According to ML-r2SCAN+rVV10, HgBeTe2 in P-4m2 has a mean lattice thermal conductivity with one isotope of each element at 300 K by the Boltzmann equation in r2SCAN of 2.61 W/(m K). At the ML-r2SCAN level, the (010) surface of Tm2CrC4 in Ibam shows a surface energy of 1.49 J/m². At the ML-r2SCAN level, Ca3RhZn2 in Pnma shows a shear modulus of 16.9 GPa. At the ML-r2SCAN level, CaSnO3 in Pnma shows a shear modulus of 90 GPa. At the ML-r2SCAN+rVV10 level, C18H16O3 in P-1 shows a mean electron effective mass of 7.6 electron masses. According to ML-HSE06, NiCu3Zr4O12 in Im-3 has an electronic permittivity of 4.92. According to ML-HSE06, Se on Zn's site in CdZn2Se3 in Cc (remark: further charges may be stable) has a transition level above valence band (+1/0) of 0.58 eV. At the ML-r2SCAN+rVV10 level, Rb3GaF6 in P1 shows a shear modulus of 13.8 GPa.